Estimates, from a fitted model

compound | ML-estimated Debye temperature θ_D [kelvin]
HoInZn, 263
BCo₂Ti, 581
Cd₆Fe₃La₂P₉, 290
AlBi₂Pd, 147
Ag4Bi4Se9, 168
Ga₅OsY, 338
PtSTe, 221
Fe₃LaO₁₂Ru₄, 484
Fe₄LuP₂, 362
ScC₆Pd₅H₄, 293
Im3̄m MoNb₂Pt, 304
SrAs2Se4, 188
Al₄CaO₈Sr, 556
Dy₀.₀₅₁Eu₀.₇₉₉Cr₄Ge₁₂, 377
NiSiTa₄, 342
V4Al20Ta, 537
GeNRh, 466
In₅IrNd, 243
CuLaPb, 227
B₂NbSr₂, 262
MnN7, 279
AgS₂Sc, 264
Si₃Sr, 414
Sr4SiAs4, 257
Pm3̄n Cr₂.₂₅Ni₀.₇₅Si, 541
Be₄Na₂O₁₁Rh₄, 546
BBrCa₂O₃, 370
Al2Pd3, 322
LiZr3P, 342
P-3m1 Sr3Co2SbO9, 420
Cr₀.₅₅W₀.₄₅, 454
Tb4NiGe, 220